Surrogate-model predictions

monoclinic HfO2, interstitial Ni directly beside an extra H atom between lattice sites by ML-predicted HSE06 → binding energy (positive if they attract) (Fermi level at mid-gap) -0.12 eV